Estimated by a model fitted to DFT

We ran ML-predicted r2SCAN+rVV10 on Pm-3m TmTl(100) on R-3m RbSmS2(0001) (remark: this method failed a lab check: work of separation) and found that its work of separation is 0.44 J/m2.
We ran ML-predicted r2SCAN+rVV10 on cubic Ir3Ge7(100) grown on hexagonal cadmium(10-11) and found that its work of separation is 1.49 J/m2.